AcCsF₄ (P4/mmm); ML-r²SCAN; incompressibility: 53 GPa
NpCr₂Rb₂S₆ (C2/m); ML-r²SCAN; conduction-band effective mass: 1.6 mₑ
MnMgSe₂ (Pna2₁); ML-r²SCAN (remark: without LO-TO splitting); highest Γ-point phonon frequency: 286 cm^-1
Na2Te3 (Pnma), (100) surface, from the bulk band edges; ML-HSE; VBM depth below vacuum: 5.2 eV